Compound; Symmetry; Method; Result
YAcTe3; Cmcm; ML-r2SCAN+rVV10; effective hole mass along the crystallographic c axis 0.266 mₑ
Au2BaO4; I41/a; ML-DFT-r2SCAN; highest lattice vibrational frequency 643 1/cm